Estimates, from a fitted model

# ML-estimated volume per atom [Å³]; ML-estimated Debye temperature [K]; ML-estimated highest phonon frequency ω_max [cm-1]; ML-estimated formation enthalpy [eV/atom]; ML-estimated total thermal conductivity [W/m·K]
Sr2Al7Si8 | 21.0 424 441 -0.23 9.9
K<sub>2</sub>Cd<sub>3</sub>H<sub>2</sub>S<sub>3</sub>O<sub>12</sub>Cl<sub>4</sub> | 15.85 261 1892 -1.6 1.07
Pt<sub>5</sub>Ga<sub>2</sub> | 14.80 260 212 -0.48 18.8
RbPrCdSe<sub>3</sub> | 30.9 173 202 -1.5 0.92
KHgBr<sub>3</sub>(Li<sub>2</sub>O)<sub>2</sub> (space group Pnma, No. 62) | 19.40 208 646 -1.7 0.91
In4Te1.8Se1.2 | 29.7 173 183 -0.37 0.66
RuS<sub>1.8124</sub>Se<sub>0.1576</sub> (space group Pa-3, No. 205) | 14.92 524 446 -0.69 13.9
Sr<sub>2</sub>FeF<sub>7</sub> | 13.94 354 576 -3.6 2.13